Estimated by a model fitted to DFT

monoclinic ZrO2 (P21/c), Si on Zr's site next to Te on O's site by surrogate HSE06 hybrid DFT => binding energy of the complex (neutral defects, energy released on pairing) 1.88 eV
monoclinic hafnium oxide (#14), complex formed by a selenium atom occupying an oxygen lattice site and fluorine in an interstitial position by ML-predicted HSE06 hybrid DFT => binding energy of the complex (Se_O (q = +4) + F_i (q = +1) → (Se_O–F_i) (q = +5), energy released on pairing) 2.52 eV
SiC (F-43m), N migration by the vacancy mechanism, 3C, on Si's site, paired with a vacancy of Si, charge +2 by estimated HSE06 hybrid DFT => migration barrier 7.27 eV
monoclinic gallium oxide, complex formed by a carbon atom occupying a gallium lattice site and a hafnium atom occupying a gallium lattice site by estimated HSE06 hybrid DFT => binding energy of the complex (C_Ga (q = +1) + Hf_Ga (q = +1) → (C_Ga–Hf_Ga) (q = +2), energy released on pairing) 0.06 eV